crystal & symmetry & functional & hyperbolic bandwidth [eV] \\
\hline
LaRh$_3$Cu$_9$ & C2/m, No. 12 & ML-r2SCAN meta-GGA & 0.000 \\
SrAu3 & Pnma & ML-r2SCAN meta-GGA & 0.000 \\
CaFeCoC$_2$ & I-4m2, No. 119 & ML-r2SCAN meta-GGA & 0.000 \\
Ir$_2$Al$_5$ & C2/c, No. 15 & ML-r2SCAN meta-GGA & 0.000 \\
Ca$_{12}$Cu$_8$Pd$_5$Ru$_5$ & C2/c, No. 15 & ML-r2SCAN meta-GGA & 0.000 \\
Mg$_5$V & P4/mmm, No. 123 & ML-r2SCAN meta-GGA & 0.000 \\
AlZnSiAu₆ & C2/m & ML-r2SCAN meta-GGA & 0.000 \\
MnNiIr$_4$Ga$_2$ & P4/mmm, No. 123 & ML-r2SCAN meta-GGA & 0.000 \\
ScFeIrAu & I41/acd & ML-r2SCAN+rVV10 & 0.000 \\
Sr$_8$Zn$_9$Ge$_4$Sb$_{16}$Pd$_3$ & P-4m2, No. 115 & ML-r2SCAN meta-GGA & 0.327 \\
BaNi2Rh & R-3m & ML-r2SCAN meta-GGA & 0.003 \\
Ca$_2$Ag$_{17}$ & R-3m, No. 166 & ML-r2SCAN meta-GGA & 0.000 \\
Mn$_4$GaAl & C2/m, No. 12 & ML-r2SCAN meta-GGA & 0.000 \\
Mg2Pt4CuSi3 & P-4m2 & ML-r2SCAN meta-GGA & 0.000 \\
Pd7Pt2Ba2 & Imm2 & ML-r2SCAN meta-GGA & 0.000 \\
SrCaAgSe$_3$ & Cmcm, No. 63 & ML-r2SCAN+rVV10 & 0.000 \\
AlMn$_2$Ge & P6$_3$/mmc, No. 194 & ML-r2SCAN meta-GGA & 0.000 \\
Ni3Sn6Ir2Pd3Rh4 & Cm & ML-r2SCAN meta-GGA & 0.000 \\
ScRhPd & Imma, No. 74 & ML-r2SCAN meta-GGA & 0.000 \\
Sr12CoCu7Si12 & Cmcm & ML-r2SCAN meta-GGA & 0.006 \\
strontium zinc boride (Sr₆ZnB) & P2₁/m & ML-r2SCAN meta-GGA & 0.000 \\
Ca$_2$Ru$_2$As & C2/c, No. 15 & ML-r2SCAN meta-GGA & 0.001 \\
Na$_5$Tm$_5$Tl$_3$Pt$_3$ & I4/mcm, No. 140 & ML-r2SCAN meta-GGA & 0.000 \\
BaMgRhIn$_3$ & P31m, No. 157 & ML-r2SCAN meta-GGA & 0.000 \\